Task: estimate the ML-r²SCAN result for the rhombohedral Cr₂AuY (0001) surface (R3̄m).
Answer: E_ads of NH₃ (r2SCAN) -1.0 eV

Q: What does ML-r²SCAN give for the (011) surface of HfTa3CrW7 (Immm)?
A: The E_ads of NH₃ (r2SCAN) is -1.3 eV.

Task: estimate the ML-RPBE result for the cubic Ti₃Sb (100) surface.
Answer: energy of nitrogen adsorption with the revised Perdew–Burke–Ernzerhof (RPBE) functional -2.9 eV

Task: estimate the ML-RPBE result for the (011) surface of NiAs (Pnma).
Answer: energy of hydrogen adsorption with the revised Perdew–Burke–Ernzerhof (RPBE) functional 0.1 eV

Q: What does ML-RPBE give for the orthorhombic AgSc (110) surface (Cmcm)?
A: The adsorption energy of CH₃ calculated with the RPBE functional is 0.2 eV.

Task: estimate the ML model of the study of adsorption in HSE06 (starting from r2SCAN's structures) result for the (011) surface of LaNi2Cu (P1).
Answer: energy of adsorption of CO from the Heyd–Scuseria–Ernzerhof (HSE06) functional -2.2 eV

Q: What does ML-r²SCAN give for the rhombohedral In₇Cu₂Ca₃ (112̄0) surface (R3̄m)?
A: The O adsorption energy (r2SCAN) is -1.3 eV.

Q: What does an ML model of the study of adsorption in HSE06 (starting from r2SCAN's structures) give for the rhombohedral Hg₂Zr₂Hf₂C₃ (011̄8) surface (R3̄m)?
A: The HSE06 ΔE_ads(O) is -1.8 eV.

Q: What does ML-r²SCAN give for the monoclinic ThEu₂SO₇ (010) surface (C2/c)?
A: The O adsorption energy (r2SCAN) is 0.6 eV.

Task: estimate the ML-RPBE result for the tetragonal Pt₂LaGe₂ (103) surface (I4/mmm).
Answer: energy of hydrogen adsorption with the revised Perdew–Burke–Ernzerhof (RPBE) functional 0.1 eV

Q: What does ML-RPBE give for the monoclinic SnCoFe (100) surface (C2)?
A: The energy of oxygen adsorption with the revised Perdew–Burke–Ernzerhof (RPBE) functional is 0.3 eV.

Q: What does an ML model of the study of adsorption in HSE06+D4 (starting from r2SCAN's structures) give for the monoclinic Ti₂CTe (100) surface (C2/m)?
A: The H adsorption energy (HSE06+D4) is -0.9 eV.

Task: estimate the ML-RPBE result for the (100) surface of Ta2OsIr (P4/mmm).
Answer: adsorption energy of OH calculated with the RPBE functional -1.4 eV

Task: estimate the ML-RPBE result for the (110) surface of Mn2Zn14Ni3Au8 (Fm-3m).
Answer: energy of sulfur adsorption with the revised Perdew–Burke–Ernzerhof (RPBE) functional -1.2 eV

Task: estimate the ML-RPBE result for the (001) surface of TlSnTe (P4/nmm).
Answer: adsorption energy of OH calculated with the RPBE functional 0.7 eV

Task: estimate the ML-r²SCAN result for the triclinic Ga₂Zn₄Al₃Sc₃Y₆ (001) surface (P1).
Answer: H adsorption energy (r2SCAN) -0.9 eV

Task: estimate the ML model of the study of adsorption in HSE06 (starting from r2SCAN+rVV10's structures) result for the tetragonal AlPt₆Pd₂ (100) surface (P4₂/mnm).
Answer: HSE06 ΔE_ads(O) 1.1 eV

Q: What does ML-RPBE give for the (11-20) surface of UHfC2 (R-3m)?
A: The energy of sulfur adsorption with the revised Perdew–Burke–Ernzerhof (RPBE) functional is -2.6 eV.

Q: What does ML-RPBE give for the tetragonal Rh₂CrMg (001) surface (P4/mmm)?
A: The energy of oxygen adsorption with the revised Perdew–Burke–Ernzerhof (RPBE) functional is -0.6 eV.

Task: estimate the ML-RPBE result for the monoclinic Au₅SrBa₈ (010) surface (C2/m).
Answer: energy of oxygen adsorption with the revised Perdew–Burke–Ernzerhof (RPBE) functional -2.2 eV

Q: What does an ML model of the study of adsorption in HSE06+D4 (starting from r2SCAN's structures) give for the cubic Hg₂GaY (111) surface (Fm3̄m)?
A: The O adsorption energy (HSE06+D4) is -0.9 eV.

Q: What does an ML model of the study of adsorption in HSE06 (starting from r2SCAN's structures) give for the rhombohedral PdSn₂Sr₄ (112̄0) surface (R3c)?
A: The energy of adsorption of OH from the Heyd–Scuseria–Ernzerhof (HSE06) functional is -1.9 eV.

Task: estimate the ML model of the study of adsorption in HSE06 (starting from r2SCAN's structures) result for the (001) surface of YSrGe (P4/nmm).
Answer: energy of adsorption of COOH from the Heyd–Scuseria–Ernzerhof (HSE06) functional -1.9 eV

Task: estimate the ML model of the study of adsorption in HSE06+D4 (starting from r2SCAN's structures) result for the monoclinic Mo₆Cr₆Be₄Ge₂C₉ (001) surface (C2/m).
Answer: S adsorption energy (HSE06+D4) -1.6 eV